Estimated by a model fitted to DFT

formula	method	remark	ideal work of separation (W_sep) [J m⁻²]
rhombohedral PtCoO₂ (011̄2) grown on hexagonal AgAlO₂ (101̄0)	ML-r2SCAN+rVV10	this method failed a lab check: work of separation	1.67